Estimated by a model fitted to DFT

Task: estimate the surrogate HSE06 result for Hf on Ga's site next to Hf on Ga's site in wurtzite GaN (remark: shallow levels aren't counted).
Answer: ε(+2/+1) − E_V 2.99 eV